# Properties predicted by machine learning (not first-principles results)

With ML-r2SCAN meta-GGA, we obtain for triclinic Mg₆Sn₂Ge₄Sb₉P₃ (P1̄, triclinic) an average lattice thermal conductivity κL at 300 K without isotope scattering (Boltzmann transport equation, r2SCAN) of 4.2 W m⁻¹ K⁻¹. With ML-r2SCAN+rVV10, we obtain for orthorhombic ordered MgSe₀.₇₅S₀.₂₅ (Pmm2, orthorhombic) an average lattice thermal conductivity κL at 300 K without isotope scattering (Boltzmann transport equation, r2SCAN) of 16.8 W m⁻¹ K⁻¹. Calculations on orthorhombic Ca₂AsN₃ (Cmc2₁, orthorhombic) (at T = 300 K) with ML-r2SCAN meta-GGA yield a lattice thermal conductivity κ_pure of isotopically pure material of 10.0 W m⁻¹ K⁻¹. With ML-r2SCAN+rVV10, we obtain for C3H3F3N4 (P21/c) (at 300 K) a lattice thermal conductivity κ_pure of isotopically pure material of 1.70 W m⁻¹ K⁻¹.